Fe3Co3Ir2 in P4mm by ML-r2SCAN -> G-modulus 105 GPa
orthorhombic BiCaS in Pnma by ML-r2SCAN+rVV10 -> G-modulus 21.5 GPa
triclinic GdTmO3 in P-1 by ML-HSE06 (remark: 4f levels left out) -> estimated VBM–CBM gap 5.66 eV
a-S-Ge (34 at.% Ge, balance S) by ML-HSE06 (remark: a learned potential made the glass) -> estimated electronic gap not counting tail states 2.97 eV
amorphous SiO2/HfO2 gate stack with 50% Al–50% Zr oxide dipole layer by ML-r2SCAN (remark: a learned potential made the glass; this method failed a lab check; the HfO2 is largely crystalline) -> change in threshold voltage 0.038 V
monoclinic RbKCdBr4 in P2_1/m by ML-r2SCAN+rVV10 -> hole effective mass m_h* 1.42 m₀
crystalline HfTiN2/amorphous HfSiO4 interface by ML-r2SCAN (remark: a learned potential made the glass) -> unrelaxed W_ad 1.50 J m-2
FeB4/BAs (001) Schottky contact by ML-r2SCAN with HSE06 band edges (remark: this method failed a lab check) -> n-SBH 1.21 eV